Estimated by a model fitted to DFT

silicon, Cu interstitial as a nearest neighbour of interstitial Cl; ML-HSE06; binding energy of the neutral pair 0.88 eV
wurtzite AlN, Sn on Al's site next to Ti on Al's site; estimated HSE06; binding energy (positive if they attract) (Sn_Al(0) + Ti_Al(0) → Sn_Al–Ti_Al(0)) 0.66 eV
wurtzite GaN in P63mc, Sr occupying one Ga site directly beside a vacancy left by a missing N atom; surrogate HSE06; defect-pair binding energy for Sr_Ga(-1) + v_N(+1) → Sr_Ga–v_N(0) 1.68 eV
polar orthorhombic HfO2, vacancy on the O site beside P substituting for Hf; estimated HSE06; binding energy (positive if they attract) (P_Hf(+1) + v_O(0) → P_Hf–v_O(+1)) 1.17 eV
bulk 2H-WS2, Zr_W substitutional defect paired with P at a site normally held by S at nearest-neighbour distance; ML-predicted HSE06; binding energy (positive if they attract) (between neutral defects) 0.37 eV
rhombohedral LaAlO3, one Sr atom in place of a host La atom directly beside substitutional Ti on the La site; estimated HSE06; binding energy (positive if they attract) (Sr_La(-1) + Ti_La(0) → Sr_La–Ti_La(-1)) 0.08 eV
molybdenite (MoS2) in P63/mmc, B on Mo's site next to Ga on Mo's site; estimated HSE06; binding energy at E_F = mid-gap 0.11 eV
zinc-blende ZnSe in F-43m, Al at a Zn site next to a vacant Zn site; surrogate HSE06; pair binding energy (Al_Zn(+1) + v_Zn(0) → Al_Zn–v_Zn(+1)) 0.3 eV